Properties predicted by machine learning for materials that may not exist:

ML-r2SCAN+rVV10 gives K3InP2(110) surface (P-1, no. 2) (from the bulk band edges) an ionization energy of 2.32 eV.